Within ML-r²SCAN+rVV10, triclinic BiGa4Al2SbTe12 [P-1] is found to have a bulk modulus of 20.0 GPa.